ML-DFT-r2SCAN predicts that Sn5Ge4 (space group R-3m, no. 166) has a minimum unscreened plasma energy over polarizations of 2.5 eV.

ML-DFT-r2SCAN gives RuPdPt2 (space group P4/mmm, no. 123) a minimum unscreened plasma energy over polarizations of 5.8 eV.

ML-r2SCAN+rVV10 predicts that Ra2Ag2Sb3Pt2O2 (space group I4/mmm, no. 139) has a minimum unscreened plasma energy over polarizations of 1.2 eV.

ML-DFT-r2SCAN predicts that SrYAuIn (space group P4mm) has a minimum unscreened plasma energy over polarizations of 3.2 eV.

ML-DFT-r2SCAN predicts that TiFeCo6 (space group P4/mmm, no. 123) has a minimum unscreened plasma energy over polarizations of 4.1 eV.

ML-DFT-r2SCAN gives YScNi2 (space group P4/mmm, no. 123) a minimum unscreened plasma energy over polarizations of 5.6 eV.

ML-r2SCAN+rVV10 predicts that Y5GeBi4 (space group I4/m, no. 87) has a minimum unscreened plasma energy over polarizations of 2.8 eV.

ML-DFT-r2SCAN predicts that Y2CaPt7Si2 (space group R-3m, no. 166) has a minimum unscreened plasma energy over polarizations of 3.1 eV.

ML-DFT-r2SCAN predicts that ScPd8Al2 (space group Immm, no. 71) has a minimum unscreened plasma energy over polarizations of 3.7 eV.

ML-DFT-r2SCAN gives Rh8In2Bi (space group R-3, no. 148) a minimum unscreened plasma energy over polarizations of 2.7 eV.

ML-DFT-r2SCAN predicts that HfZrAu (space group P4/mmm) has a minimum unscreened plasma energy over polarizations of 2.9 eV.

ML-DFT-r2SCAN gives Ba3Rh4Si16 (space group I4/mmm, no. 139) a minimum unscreened plasma energy over polarizations of 2.8 eV.

ML-DFT-r2SCAN gives MnPd3In (space group C2/c, no. 15) a minimum unscreened plasma energy over polarizations of 3.9 eV.

ML-DFT-r2SCAN gives MgCu3In3 (space group Cm, no. 8) a minimum unscreened plasma energy over polarizations of 5.7 eV.

ML-DFT-r2SCAN gives Rh7AsP3 (space group I4/mmm, no. 139) a minimum unscreened plasma energy over polarizations of 3.0 eV.

ML-DFT-r2SCAN predicts that Th7CrSi14Ru16W2 (space group Pmmn, no. 59) has a minimum unscreened plasma energy over polarizations of 1.2 eV.